A fitted model's guesses:

Compound & Space group & Case & Method & Remark & Result \\
\hline
Cr-Mn-Al compound Cr$_2$Mn$_4$Al$_3$ & P$\bar{3}$m1, No. 164 & - & ML-r2SCAN meta-GGA & - & bare plasma frequency ω$_{pl}$ 2.98 eV \\
F-43m GaP(111)B on F-43m InP(110) & - & - & ML-r2SCAN+rVV10 & this method failed a lab check & work per unit area to separate the interface into two free surfaces 1.37 J m⁻² \\
cesium praseodymium cadmium telluride (CsPrCdTe$_3$) & P1, No. 1 & - & ML-r2SCAN meta-GGA & - & lattice contribution to the thermal conductivity at 300 K (directional average, single isotope per element, r2SCAN + BTE) 0.59 W m-1 K-1 \\
Tl3InSb2 & Cmcm & - & ML-r2SCAN meta-GGA & - & bare plasma frequency ω$_{pl}$ 3.35 eV \\
amorphous Si$_{0.71}$Mg$_{0.29}$O$_{1.44}$N$_{0.18}$ & - & - & ML-r2SCAN meta-GGA & a learned potential made the glass & per-atom formation energy -2.68 eV atom⁻¹ \\
potassium indium telluride (K$_2$In$_2$Te$_3$) & Cm, No. 8 & - & ML-r2SCAN+rVV10 & - & electron effective mass 0.30 mₑ \\
Sr-Cu-Ga compound SrCu$_6$Ga$_6$ & Immm, No. 71 & neutral missing gallium atom, Ga-rich & ML-r2SCAN meta-GGA & - & energy of formation 0.98 eV \\
Be$_7$C$_{12}$N$_{18}$ & Cm, No. 8 & - & ML-r2SCAN meta-GGA & - & G-modulus 45.2 GPa \\
PtSnO & P-1 & (100) surface & ML-r2SCAN+rVV10 & - & WF 4.75 eV \\
O$_8$H$_4$F$_3$As & P2$_1$/c, No. 14 & missing hydrogen atom & ML-HSE06 hybrid DFT & further charges may be stable & ε(+1/0) − E$_v$ 1.16 eV \\
bilayer TcTe$_2$ & - & - & ML-r2SCAN+rVV10 & this method failed a lab check & energy per unit area required to separate the layers 0.329 J m⁻² \\
monolayer ZrS2 on ZrSiSe & - & - & ML-r2SCAN+rVV10 with HSE06 band edges & this method failed a lab check & barrier height Φ$_{Bn}$ 0.28 eV \\
Zr5TiN2 & P-6m2 & (0001) surface & ML-r2SCAN meta-GGA & - & WF 4.34 eV \\
Pd9Cu2Bi & P4/mmm & - & ML-r2SCAN meta-GGA & - & ΔH$_f$ -0.10 eV atom⁻¹ \\
thorium magnesium titanium oxide (Th$_3$MgTi$_2$O$_9$) & P3c1, No. 158 & - & ML-r2SCAN meta-GGA & without LO-TO splitting & highest Γ-point phonon frequency 643 cm-1 \\
P-3m1 MgCl2(0001) on R-3m KNdTe2(10-11) & - & - & ML-r2SCAN+rVV10 with HSE06 band edges & 4f levels left out & band offset VBM(MgCl$_2$) − VBM(KNdTe$_2$) -4.47 eV \\
Pd-In compound Pd$_6$In & C2/c, No. 15 & (1 3 $\bar{3}$) facet & ML-DFT (PBEsol) & - & WF 5.09 eV \\
bilayer MnBr2 & - & - & ML-r2SCAN+rVV10 & this method failed a lab check & energy per unit area required to separate the layers 0.195 J m⁻² \\
Ca$_2$FeAlTi$_2$P$_6$O$_{24}$ & R3, No. 146 & (01$\bar{1}$2) facet & ML-r2SCAN+U & - & surface formation energy 0.83 J m⁻² \\
Cs2KSb & P63/mmc & - & ML-r2SCAN meta-GGA & - & high-frequency dielectric constant ε$_∞$ (r2SCAN) 6.22 \\
cadmium gallium aluminum telluride (CdGaAlTe$_4$) & P312, No. 149 & - & ML-r2SCAN meta-GGA & - & G-modulus 15.0 GPa \\
Zr$_{0.7}$Ge$_{0.3}$O$_2$ on a Si substrate & - & - & ML-r2SCAN with hybrid band edges & a learned potential made the glass; this method failed a lab check & band offset CBM(Zr$_{0.7}$Ge$_{0.3}$O$_2$) − CBM(Si) 1.24 eV \\
monolayer TiS$_3$ in contact with Zn(10$\bar{1}$0) & - & - & ML-r2SCAN+rVV10 with HSE06 band edges & this method failed a lab check & barrier height Φ$_{Bn}$ 0.21 eV \\
Ir-Pd-Pt-Cu compound Ir$_3$PdPtCu$_3$ & Pc, No. 7 & - & ML-DFT-LDA & - & ΔH$_f$ -0.02 eV atom⁻¹ \\